Predictions of a model fitted to DFT (not calculations)

* amorphous W94K6 oxide: ML-r2SCAN (remark: a learned potential made the glass) static k value 12.1
* amorphous zirconium titanium oxide (Ti/(Zr+Ti) = 0.03): ML-r2SCAN (remark: a learned potential made the glass) static k value 24.4
* amorphous Nb0.65Zr0.35Ox: ML-r2SCAN (remark: a learned potential made the glass) static k value 23.1
* amorphous Zn41Al42La17 oxide: ML-r2SCAN (remark: a learned potential made the glass) static k value 13.1
* amorphous gallium-selenium-sulfur (40 at.% Ga, 20 at.% Se and 40 at.% S): ML-r2SCAN (remark: a learned potential made the glass) static k value 10.4
* amorphous Hf0.51Al0.36Ta0.13Ox: ML-r2SCAN (remark: a learned potential made the glass) static k value 15.6
* amorphous Ge–Te–Se–S (6 at.% Ge, 9 at.% Te, 6 at.% Se and 79 at.% S): ML-r2SCAN (remark: a learned potential made the glass) static k value 6.73
* amorphous Zn0.72Mg0.21Al0.07Ox: ML-r2SCAN (remark: a learned potential made the glass) static k value 11.1
* amorphous La0.54Ti0.21Sc0.18Ca0.07Ox: ML-r2SCAN (remark: a learned potential made the glass) static k value 23.3
* amorphous Ge23Sb18Se39In20: ML-r2SCAN (remark: a learned potential made the glass) static k value 29.6
* amorphous gallium boron oxynitride (Ga0.8B0.2O1.286N0.143): ML-r2SCAN (remark: a learned potential made the glass) static k value 10.1
* amorphous TeHfOx (Te:Hf = 66:34): ML-r2SCAN (remark: a learned potential made the glass) static k value 17.2
* amorphous HfTiSiOx (Hf:Ti:Si = 46:32:22): ML-r2SCAN (remark: a learned potential made the glass) static k value 16.0
* amorphous Ta0.54Ti0.26Hf0.2Ox: ML-r2SCAN (remark: a learned potential made the glass) static k value 20.5
* amorphous La0.74Al0.19Zr0.07Ox: ML-r2SCAN (remark: a learned potential made the glass) static k value 23.4
* amorphous ZrAlOx (Zr:Al = 91:9): ML-r2SCAN (remark: a learned potential made the glass) static k value 22.9
* amorphous hafnium silicon oxynitride (Hf0.63Si0.37O1.021N0.653): ML-r2SCAN (remark: a learned potential made the glass) static k value 15.9
* amorphous hafnium silicon aluminum lanthanum oxynitride (Hf0.32Si0.29Al0.26La0.13O1.622N0.122): ML-r2SCAN (remark: a learned potential made the glass) static k value 12.4
* amorphous Ta67Ti26Zr7 oxide: ML-r2SCAN (remark: a learned potential made the glass) static k value 21.5
* amorphous Sb–Te–Se (67 at.% Sb, 15 at.% Te and 18 at.% Se): ML-r2SCAN (remark: a learned potential made the glass) static k value 41.8
* amorphous Al0.41Zr0.33Zn0.26Ox: ML-r2SCAN (remark: a learned potential made the glass) static k value 14.8
* amorphous Ge–As–Te–Se (41 at.% Ge, 24 at.% As, 16 at.% Te and 19 at.% Se): ML-r2SCAN (remark: a learned potential made the glass) static k value 21.6
* amorphous N41Si41Ti18 oxide: ML-r2SCAN (remark: a learned potential made the glass) static k value 7.21
* amorphous zirconium silicon oxynitride (Zr0.66Si0.34O1.286N0.476): ML-r2SCAN (remark: a learned potential made the glass) static k value 18.4
* amorphous Ta72Si17Al11 oxide: ML-r2SCAN (remark: a learned potential made the glass) static k value 13.1
* amorphous Ti0.37Ba0.27Ta0.21La0.15Ox: ML-r2SCAN (remark: a learned potential made the glass) static k value 18.4
* amorphous yttrium titanium zirconium oxynitride (Y0.37Ti0.34Zr0.29O1.105N0.473): ML-r2SCAN (remark: a learned potential made the glass) static k value 25.4
* amorphous Al0.61P0.21Ca0.18Ox: ML-r2SCAN (remark: a learned potential made the glass) static k value 7.6
* amorphous Ge13Sn23Te64: ML-r2SCAN (remark: a learned potential made the glass) static k value 38.5
* amorphous Zr83Al10Sc7 oxide: ML-r2SCAN (remark: a learned potential made the glass) static k value 22.4
* amorphous LaTiOx (La:Ti = 93:7): ML-r2SCAN (remark: a learned potential made the glass) static k value 26.4
* amorphous Zr0.44Al0.42Y0.14Ox: ML-r2SCAN (remark: a learned potential made the glass) static k value 16.8